ML-r2SCAN with hybrid band edges gives the 4H-SiC–a-Si0.6Nd0.4O1.8 interface (remark: a learned potential made the glass; this method failed a lab check; 4f levels left out) a conduction band lineup (insulator measured from the semiconductor) of 1.91 eV.
ML-r2SCAN with hybrid band edges predicts that the indium antimonide–a-Sc0.7Ga0.3O1.5 interface (remark: a learned potential made the glass; this method failed a lab check) has a conduction band lineup (insulator measured from the semiconductor) of 2.86 eV.
ML-r2SCAN with hybrid band edges predicts that the ML tungsten disulfide–a-Hf0.8Tb0.2O1.9 interface (remark: a learned potential made the glass; this method failed a lab check; 4f levels left out) has a conduction band lineup (insulator measured from the semiconductor) of 2.24 eV.
ML-r2SCAN with hybrid band edges gives the ML tungsten disulfide–a-Ti0.9Hf0.1O1.22N0.52 interface (remark: a learned potential made the glass; this method failed a lab check) a conduction band lineup (insulator measured from the semiconductor) of 0.01 eV.
ML-r2SCAN with hybrid band edges gives the SiGe3–a-La0.6Be0.4O1.3 interface (remark: a learned potential made the glass; this method failed a lab check) a conduction band lineup (insulator measured from the semiconductor) of 2.77 eV.
ML-r2SCAN with hybrid band edges gives the Si3Ge–a-Al0.6Si0.4O1.7 interface (remark: a learned potential made the glass; this method failed a lab check) a conduction band lineup (insulator measured from the semiconductor) of 2.43 eV.
ML-r2SCAN with hybrid band edges gives the 4H-SiC–a-NbPO4 interface (remark: a learned potential made the glass; this method failed a lab check) a conduction band lineup (insulator measured from the semiconductor) of 0.93 eV.
ML-r2SCAN with hybrid band edges gives the 4H-SiC–a-Be0.6Hf0.4O1.4 interface (remark: a learned potential made the glass; this method failed a lab check) a conduction band lineup (insulator measured from the semiconductor) of 1.33 eV.
ML-r2SCAN with hybrid band edges predicts that the gallium nitride–a-Si0.6Lu0.4O1.54N0.17 interface (remark: a learned potential made the glass; this method failed a lab check) has a conduction band lineup (insulator measured from the semiconductor) of 2.87 eV.
ML-r2SCAN with hybrid band edges gives the 4H-SiC–a-Al0.8Ta0.2O1.7 interface (remark: a learned potential made the glass; this method failed a lab check) a conduction band lineup (insulator measured from the semiconductor) of 0.92 eV.
ML-r2SCAN with hybrid band edges gives the AlGaAs2–a-Tb0.7Zr0.3O1.65 interface (remark: a learned potential made the glass; this method failed a lab check; 4f levels left out) a conduction band lineup (insulator measured from the semiconductor) of 1.16 eV.
ML-r2SCAN with hybrid band edges gives the indium antimonide–a-MgO0.61N0.26 interface (remark: a learned potential made the glass; this method failed a lab check) a conduction band lineup (insulator measured from the semiconductor) of 1.85 eV.